Provenance: each value below was estimated by a machine-learned model emulating the named method, and none was calculated or measured. Some random noise has been added.

Here the work of separation after relaxation for TiN(001) in contact with Ti-ended 312 MAX-type Ti3AlC2(0001) across an interface containing 1.3e15 atoms/cm² of Cl (remark: this method has passed no lab check, and failed one on pairs that react) is given by surrogate r2SCAN+rVV10 as about 0.8 J/m2.
Surrogate r2SCAN+rVV10 predicts the relaxed work of adhesion for La2SiO5(100) (X1 oxyorthosilicate structure) coated with Cu(111), with 6.7e14 atoms/cm² of Cl at the boundary (remark: this method failed a lab check: a work of adhesion's change between two substrates) to be about 0.5 J/m².
Result for Rh(001) on ZrSiO4(101) (zircon structure) with C at a dose of 7.6e14 cm^-2 between them (remark: not checked against measurements), surrogate r2SCAN level, film-substrate work of separation (including relaxation, with the impurity remaining on the surface where it is more stable): about 0.9 J/m².
Property: work of adhesion (energy per area to part the interface into relaxed surfaces, leaving the impurity where the energy is lower); system: the CuAu(101)/C40-type TaSi2(11-21) junction incorporating an amount of F equivalent to 0.39 ML (remark: this method has passed no lab check, and failed one on pairs that react); surrogate r2SCAN+rVV10 value: 1.1 J/m2.
With exchange and correlation described by surrogate r2SCAN+rVV10, the interfacial work of separation (both surfaces relaxed, impurity retained by the one that binds it more strongly) for Pd(111) deposited over B at a dose of 1.4e15 cm^-2 on RuO2(100) (rutile structure) (remark: this method has passed no lab check, and failed one on pairs that react) is 2.92 J/m².
Going by surrogate r2SCAN+rVV10, the work of separation (relaxed separated slabs minus the joined interface, per unit area, with the impurity on its preferred side) for In(101) on RuO2(110) (rutile structure) with N at 4.1 atoms per nm² between them (remark: this method has passed no lab check, and failed one on pairs that react) should be 1.87 J/m2.
With surrogate r2SCAN+rVV10, the interfacial work of separation for Mo(110) bonded to orthorhombic perovskite-type LaScO3(010) with 12.2 atoms/nm² of N in between (remark: this method failed a lab check: a work of adhesion's change between two substrates) is 1.0 J/m2.
Estimated film-substrate work of separation (including relaxation, with the impurity remaining on the surface where it is more stable) for an interface holding 1.3e15 O atoms per square centimetre between Ta(110) and ZrN(001) (rock salt structure) (remark: not checked against measurements) (surrogate r2SCAN): 1.8 J/m2.
Based on surrogate r2SCAN+rVV10, the relaxed work of separation for In(101) in contact with TiSi-ended Mn5Si3-type Ti5Si3(10-11) across an interface containing an amount of B equivalent to 0.58 ML (remark: this method has passed no lab check, and failed one on pairs that react) is estimated at about 1.7 J/m².
Evaluating the work of separation (relaxed, with the impurity staying on whichever surface gives the lower energy) for Ni(111) on X2 oxyorthosilicate-type Y2SiO5(-111) with B at 1/2 monolayer coverage where the two meet (remark: this method failed a lab check: a work of adhesion's change between two substrates) with surrogate r2SCAN+rVV10 gives 1.2 J/m2.
For corundum-type In2O3(0001) coated with Rh(111), with Cl at an areal density of 11.5 nm^-2 at the boundary (remark: this method failed a lab check: a work of adhesion's change between two substrates), we find the surrogate r2SCAN+rVV10 relaxed work of separation (impurity left on the energetically preferred surface) to be 0.7 J/m2.
In the case of the Mo(110)/Hf-ended orthorhombic perovskite-type SrHfO3(101) stack with an amount of B equivalent to 1 ML between the layers (remark: this method failed a lab check: a work of adhesion's change between two substrates), the work of separation after relaxation from surrogate r2SCAN+rVV10 is about 2.1 J/m2.
At the surrogate r2SCAN level, the interfacial work of separation for B-ended aluminium diboride-type HfB2(0001) coated with Ru(0001), with O impurities at 5.0e14 cm⁻² at the boundary (remark: not checked against measurements) is about 1.96 J/m².
For reference, the surrogate r2SCAN relaxed work of separation for Bi(0001) on Al-ended V2AlC(0001) (211 MAX structure) with a sheet density of 4.4e14 Cr atoms per cm² trapped beneath the film (remark: not checked against measurements) is 1.1 J/m2.
Based on surrogate r2SCAN+rVV10, the relaxed interfacial work of separation for the Bi(0001)/NbO(110) (niobium monoxide structure) junction incorporating a sheet density of 5.5e14 B atoms per cm² (remark: this method has passed no lab check, and failed one on pairs that react) is estimated at 0.9 J/m2.
The surrogate r2SCAN prediction for the work of separation of an overlayer of Ag(001) on PtCoO2(01-12) (delafossite structure) with 3.5 O atoms per square nanometre at the buried interface (remark: not checked against measurements) is about 1.53 J/m².
In surrogate r2SCAN, the relaxed film-substrate work of separation associated with Cu(111) on lithium niobate-type LiNbO3(11-20) with H at 13.5 atoms per nm² between them (remark: not checked against measurements) is 0.08 J/m2.
The relaxed work of separation (cost per unit area of detaching the film, with the impurity on the more favourable face) obtained with surrogate r2SCAN for RuAl(110) bonded to α-MoB-type MoB(112) with O at 5.2 atoms per nm² in between (remark: not checked against measurements) is 2.4 J/m².
